Estimated by a model fitted to DFT

ML-estimated HSE06 gives a vacant F site beside Mo in place of one Ca atom in CaF2 in Fm-3m a binding energy for Mo_Ca(0) + v_F(+1) → Mo_Ca–v_F(+1) of 0.38 eV.
ML-HSE06 gives a N_O substitution paired with W substituting for Ti in anatase TiO2 in I41/amd a complex binding energy for total charge +8 of -1.26 eV.
surrogate r2SCAN predicts that Si on the Zr site paired with a Zr vacancy in charge state -4 in ZrO2 (tetragonal) has a long-range migration barrier of 3.02 eV.
estimated HSE06 gives the Be_Hf-Mg_Hf complex in polar orthorhombic HfO2 a E_B (neutral) of 1.94 eV.
ML-predicted r2SCAN gives oxygen migration by the interstitial mechanism in SiC in P63mc (4H, charge +2) a diffusion barrier of 2.9 eV.
ML-estimated HSE06 gives the Mg_B-Zn_B complex in bulk hexagonal BN (remark: shallow levels aren't counted) a thermodynamic 0/-1 level above the valence band of 2.11 eV.
ML-HSE06 gives a nearest-neighbor pair of Si substituting for Ge and a Se_O substitution in argutite (GeO2) a binding energy associated with Se_O(0) + Si_Ge(0) → Se_O–Si_Ge(0) of -0.11 eV.
ML-estimated HSE06 predicts that the Se_C-K_i complex in C in Fd-3m has a complex binding energy, Se_C(0) + K_i(+1) + e⁻ → Se_C–K_i(0) of 1.05 eV.
ML-predicted r2SCAN predicts that C_int(-2) in silicon has a migration barrier of 0.67 eV.
ML-predicted HSE06 predicts that the Mg_Al-Mo_Al complex in θ-Al2O3 (remark: shallow levels aren't counted) has a ε(+2/+1) above the valence band maximum of 1.43 eV.
ML-HSE06 predicts that Sr substituting for Al beside Be in place of one Al atom in wurtzite AlN has an association energy for Be_Al(-1) + Sr_Al(0) → Be_Al–Sr_Al(-1) of 0.86 eV.
estimated HSE06 gives As substituting for In and substitutional S on the P site side by side in zinc-blende InP a binding energy (positive if they attract) (Fermi level at the conduction band's bottom) of 0.71 eV.
surrogate HSE06 gives substitutional Al on the Si sublattice next to a Fe atom at an interstitial site in ZrSiO4 in I41/amd (remark: shallow levels aren't counted) a +1/0 ionization level above the VBM of 2.93 eV.
ML-estimated r2SCAN gives the interstitial C atom carrying total charge 0 in BeO in P63mc (wurtzite) a migration barrier of 2.07 eV.
ML-HSE06 gives the nearest-neighbour configuration of the Cu interstitial and the C interstitial in alpha-quartz SiO2 in P3221 a fixed-charge binding energy for C_i(+1) + Cu_i(+1) → C_i–Cu_i(+2) of -0.74 eV.
ML-r2SCAN gives the +2 state of Fe interstitial in ZnO in P63mc (wurtzite) an activation energy for migration of 0.72 eV.
ML-estimated HSE06 gives W in interstitial configuration [+6] in rhombohedral LaAlO3 a long-range migration barrier of 3.91 eV.
estimated HSE06 gives the Ti_Sn-H_i pair in alpha-SnO in P4/nmm a binding energy of the pair in charge state +1 of 0.13 eV.
ML-predicted r2SCAN gives the C interstitial [-2] in Si3N4 in P63/m (β-phase) a migration energy of 1.02 eV.
estimated HSE06 predicts that the Lu_Zr-Ti_Hf complex in HfZrO4 in Pc (an ordered alloy) (remark: shallow levels aren't counted) has a thermodynamic +1/0 level above the valence band of 0.6 eV.
ML-predicted HSE06 predicts that Na on Si's site next to Sr on Hf's site in HfSiO4 in I41/amd has a binding energy (positive if they attract) (Na_Si(0) + Sr_Hf(-2) → Na_Si–Sr_Hf(-2)) of 0.84 eV.
ML-estimated HSE06 gives a complex of Be at an In site and an O vacancy in bixbyite In2O3 (remark: shallow levels aren't counted) a charge transition level (+2/+1) below the conduction band minimum of 2.08 eV.
ML-predicted HSE06 predicts that a vacancy on the W sublattice next to the Re-on-W substitution in 2H-WS2 has a fixed-charge binding energy for Re_W(+1) + v_W(-2) → Re_W–v_W(-1) of 1.18 eV.
ML-HSE06 gives the O-on-P substitution next to Ge substituting for Ga in zinc-blende GaP in F-43m a stabilization energy of the pair in Ge_Ga(+1) + O_P(-1) + 2 e⁻ → Ge_Ga–O_P(-2) of 1.29 eV.